Formula; Symmetry; Case; Theory; Remark; Result
Ag2HgSiSe2S2 (100); C2; -; an ML model of the study of adsorption in HSE06 (starting from r2SCAN's structures); -; HSE06-calculated hydrogen adsorption energy ΔE_H 1.15 eV
Hf7WN8; Fm-3m; -; ML-r2SCAN; -; bulk elastic modulus 295 GPa
a-InGeSeS (atomic ratio In:Ge:Se:S = 7:16:51:26); -; -; ML-r2SCAN; a learned potential made the glass; total dielectric constant (electronic + ionic) 8.7
Cu2PS3; Cc; -; ML-r2SCAN; -; predicted bandgap energy 1.02 eV
Mn2Nb2V3Co4O17; Imm2; -; ML-r2SCAN+U and HSE06; -; total (electronic + ionic) dielectric constant 16.3
BaLa2ZnS5; I4/mcm; B on Ba's site; ML-DD-RSH-CAM; further charges may be stable; (+/0) level relative to the valence band maximum 1.82 eV
amorphous Ga65Mo35 oxide; -; -; ML-r2SCAN+rVV10; a learned potential made the glass; density 5.00 g/cm3
La2CuZn; P63/mmc; -; ML-r2SCAN; -; rigidity modulus 11.6 GPa
Ca2Cu7Ga3; P2/m; -; ML-PBEsol; -; ΔE_f -0.26 eV/atom
4H SiC (10-10) contacted by orthorhombic IrSi (101); -; -; ML-r2SCAN+rVV10 with HSE06 band edges; this method failed a lab check; electron Schottky barrier 1.87 eV
Cs3ZrHg8Mo6W5; Immm; -; ML-r2SCAN; -; unscreened plasma frequency 2.92 eV
crystalline Pt3Hf in contact with a-HfO2; -; -; ML-r2SCAN; "a learned potential made the glass; this method failed a lab check"; EWF 4.50 eV
BeGa2O4; Cc; Fe-on-Be substitution (Fe_Be), under the most favorable growth conditions for the defect; ML-r2SCAN with HSE06 band edges; further charges may be stable; midgap formation energy -0.10 eV
Cs21Mn8Tl3Cl40; Amm2; -; ML-r2SCAN+U+rVV10; -; average electron effective mass 7.1 m0
a-Si21Sr8.6Sc7.9O62.5; -; -; ML-HSE06; a learned potential made the glass; predicted E_g (with band tails) 5.62 eV
Mg3Ti2VN6; P-1; -; ML-r2SCAN; -; rigidity modulus 162 GPa
KHF2; Pnnm; (010) surface, from the bulk band edges; ML-r2SCAN; -; ionization energy 8.25 eV
Zr2Zn6Sn3; P-62m; -; ML-r2SCAN; -; predicted bandgap energy 0.00 eV
Sr14H10N4O6Zn; P-1; -; ML-r2SCAN+rVV10; -; rigidity modulus 31.0 GPa
Y6InC3F9; Pnma; -; ML-r2SCAN; -; average electron effective mass 0.77 m0
MnIn2Br4; Fddd; -; ML-r2SCAN+U; -; ΔE_f -0.91 eV/atom
HfBeZn3Pd3Pt; Imm2; -; ML-r2SCAN; -; unscreened plasma frequency 4.49 eV
Co3GeF11; R3m; -; ML-r2SCAN+U; -; m_h* 36 m0
cubic GaAs (110) contacted by hexagonal Hf5Al3N (10-10); -; -; ML-r2SCAN+rVV10 with HSE06 band edges; this method failed a lab check; electron Schottky barrier 0.48 eV